ML estimates for known or invented materials:

compound; functional; n-type barrier height [eV]
Sc(0001)/monoclinic tungsten trioxide-structured WO3(001) interface; ML-r2SCAN+rVV10 with HSE06 band edges; 0.08
Cr(110)/scheelite-structured CaMoO4(001) interface; ML-r2SCAN+rVV10 with HSE06 band edges; 0.57
Li(110)/Si3N4(10−10) (α-silicon nitride type) interface; ML-r2SCAN+rVV10 with HSE06 band edges; 3.26
Cu(111) on La-ended La2SiO5(010) (X1 oxyorthosilicate structure); ML-r2SCAN+rVV10 with HSE06 band edges; 2.51
In(101)/β-NaFeO2-structured MgSiN2(100) interface; ML-r2SCAN+rVV10 with HSE06 band edges; 3.07
Co(0001)/antifluorite-structured Li2O(111) interface; ML-r2SCAN+rVV10 with HSE06 band edges; 5.21
RuAl(110)/β-NaFeO2-structured LiGaO2(100) interface; ML-r2SCAN+rVV10 with HSE06 band edges; 1.55
Cu3Au(111) on BeO(11−20) (wurtzite structure); ML-r2SCAN+rVV10 with HSE06 band edges; 5.30
In(101) on Na2O(111) (antifluorite structure); ML-r2SCAN+rVV10 with HSE06 band edges; 1.45
Ta(110)/orthorhombic perovskite-structured LaGaO3(010) interface; ML-r2SCAN+rVV10 with HSE06 band edges; 1.90
Cu3Au(111)/rutile-structured MgF2(101) interface; ML-r2SCAN+rVV10 with HSE06 band edges; 3.47
Co(0001)/calcite-structured CaCO3(10−14) interface; ML-r2SCAN+rVV10 with HSE06 band edges; 3.64
Ga(010) on La2SiO5(−101) (X1 oxyorthosilicate structure); ML-r2SCAN+rVV10 with HSE06 band edges; 2.64
RuAl(110)/rutile-structured MgF2(110) interface; ML-r2SCAN+rVV10 with HSE06 band edges; 2.86
Ga(010)/rock salt-structured LiCl(001) interface; ML-r2SCAN+rVV10 with HSE06 band edges; 4.37
Sb(0001)/shcherbinaite-structured V2O5(001) interface; ML-r2SCAN+rVV10 with HSE06 band edges; 0.54
TiN(001)/scheelite-structured BaWO4(001) interface; ML-r2SCAN+rVV10 with HSE06 band edges; 1.02
Pb(001)/lithium niobate-structured LiTaO3(11−20) interface; ML-r2SCAN+rVV10 with HSE06 band edges; 0.95
V(110)/zabuyelite-structured Li2CO3(001) interface; ML-r2SCAN+rVV10 with HSE06 band edges; 2.58
Ta(110)/TiO2-terminated cubic perovskite-structured BaTiO3(001) interface; ML-r2SCAN+rVV10 with HSE06 band edges; -0.04
CuZn(110) on SrF2(110) (fluorite structure); ML-r2SCAN+rVV10 with HSE06 band edges; 3.88
Ni(001) on BaO(001) (rock salt structure); ML-r2SCAN+rVV10 with HSE06 band edges; 1.14
Sr(001)/fluorite-structured CaF2(110) interface; ML-r2SCAN+rVV10 with HSE06 band edges; 1.69
TiAl(101) on SnO2(100) (rutile structure); ML-r2SCAN+rVV10 with HSE06 band edges; -0.57